Properties predicted by machine learning for materials that may not exist (not simulated directly)

MgSn2O5 in Cmcm, orthorhombic, H interstitial / ML-r2SCAN with HSE06 band edges (remark: further charges may be stable) / (+/0) level relative to the valence band maximum 3.56 eV
Sn2GeAs4 in I-4, tetragonal, Sn antisite on the As site / ML-HSE06 (remark: further charges may be stable) / (+/0) level relative to the valence band maximum 0.18 eV
ordered Cd0.75Zn0.25Te in P-43m, cubic, Zn-site In / ML-HSE06 (remark: further charges may be stable) / (+/0) level relative to the valence band maximum 1.71 eV
Zn2Ge2As3P in C2, monoclinic, Ge-site S / ML-r2SCAN with HSE06 band edges (remark: further charges may be stable) / (+/0) level relative to the valence band maximum 0.56 eV
Ba8F8O19 in Cm, monoclinic, O vacancy / ML-DD-RSH-CAM (remark: further charges may be stable) / (+/0) level relative to the valence band maximum 2.02 eV
SrYCuTe3 in Cmcm, orthorhombic, Sr self-interstitial / ML-HSE06 (remark: further charges may be stable) / (+/0) level relative to the valence band maximum 1.20 eV
Al4C3 in R-3m, rhombohedral, Al self-interstitial / ML-HSE06 (remark: further charges may be stable) / (+/0) level relative to the valence band maximum 2.19 eV
Sr7GeN6 in Pbcn, Sb on Ge's site / ML-HSE06 (remark: further charges may be stable) / (+/0) level relative to the valence band maximum 2.21 eV
Li2B2TeSe3 in C2, monoclinic, Li-site Mg / ML-r2SCAN+rVV10 with HSE06 band edges (remark: further charges may be stable) / (+/0) level relative to the valence band maximum 2.41 eV
hafnon (HfSiO4), Si-site Al / ML-PBE0 (remark: further charges may be stable) / (+/0) level relative to the valence band maximum 0.32 eV
Li3LaSb2 in P-3m1, interstitial La / ML-r2SCAN with HSE06 band edges (remark: further charges may be stable) / (+/0) level relative to the valence band maximum 0.21 eV
Zn2SiO4 in I-42d, F on O's site / ML-r2SCAN with HSE06 band edges (remark: further charges may be stable) / (+/0) level relative to the valence band maximum 4.65 eV